| Compound | Theory | Remark | Result |
|---|---|---|---|
| β-Ga2O3/β-(Al0.125Ga0.875)2O3 heterojunction, coherently strained to (001)-oriented β-Al1.25Ga0.75O3 | an ML model of a dielectric-dependent hybrid + SOC | this method failed a lab check | valence band offset of β-Ga2O3 with respect to β-Al0.25Ga1.75O3 0.0 eV |
| β-Al0.75In0.5Ga0.75O3/β-AlIn0.25Ga0.75O3 heterojunction, coherently strained to (001)-oriented β-Al0.75In0.5Ga0.75O3 | an ML model of a dielectric-dependent hybrid + SOC | this method failed a lab check | valence band offset of β-Al0.75In0.5Ga0.75O3 with respect to β-AlIn0.25Ga0.75O3 0.2 eV |
| AgNbO3/BiAl0.25Sc0.75O3 heterojunction, coherently strained to (001)-oriented SmScO3 | an ML model of a dielectric-dependent hybrid + SOC | this method failed a lab check | valence band offset of AgNbO3 with respect to BiAl0.25Sc0.75O3 0.1 eV |
| PbZr0.25Ge0.75O3/Sr0.5Ca0.5TiO3 heterojunction, coherently strained to (001)-oriented BaTiO3 | an ML model of a dielectric-dependent hybrid + SOC | this method failed a lab check | valence band offset of PbZr0.25Ge0.75O3 with respect to Sr0.5Ca0.5TiO3 0.6 eV |
| KTaO3/NaTa0.5Sb0.5O3 on KTaO3(001) | an ML model of a dielectric-dependent hybrid + SOC | this method failed a lab check | valence band offset of KTaO3 with respect to NaTa0.5Sb0.5O3 0.3 eV |
| LaGaO3/NaSbO3 on KTaO3(001) | an ML model of a dielectric-dependent hybrid + SOC | this method failed a lab check | valence band offset of LaGaO3 with respect to NaSbO3 0.5 eV |
| PbTiO3/BiGa0.5In0.5O3 on SrHf0.5Ti0.5O3(001) | an ML model of a dielectric-dependent hybrid + SOC | this method failed a lab check | valence band offset of PbTiO3 with respect to BiGa0.5In0.5O3 0.2 eV |
| SrSnO3/Ba0.5Sr0.5HfO3 heterojunction, coherently strained to (001)-oriented KNbO3 | an ML model of a dielectric-dependent hybrid + SOC | this method failed a lab check | valence band offset of SrSnO3 with respect to Ba0.5Sr0.5HfO3 -0.3 eV |
| KTaO3/BaHf0.25Sn0.75O3 heterojunction, coherently strained to (001)-oriented Ba0.5Pb0.5TiO3 | an ML model of a dielectric-dependent hybrid + SOC | this method failed a lab check | valence band offset of KTaO3 with respect to BaHf0.25Sn0.75O3 0.3 eV |
| Y0.5Bi0.5InO3/KTaO3 heterojunction, coherently strained to (001)-oriented AgTaO3 | an ML model of a dielectric-dependent hybrid + SOC | this method failed a lab check | valence band offset of Y0.5Bi0.5InO3 with respect to KTaO3 1.0 eV |
| SrZr0.25Ti0.75O3/CaHfO3 heterojunction, coherently strained to (001)-oriented SrTiO3 | an ML model of a dielectric-dependent hybrid + SOC | this method failed a lab check | valence band offset of SrZr0.25Ti0.75O3 with respect to CaHfO3 0.4 eV |
| SrZr0.25Hf0.75O3/PbZrO3 on KNbO3(001) | an ML model of a dielectric-dependent hybrid + SOC | this method failed a lab check | valence band offset of SrZr0.25Hf0.75O3 with respect to PbZrO3 -1.2 eV |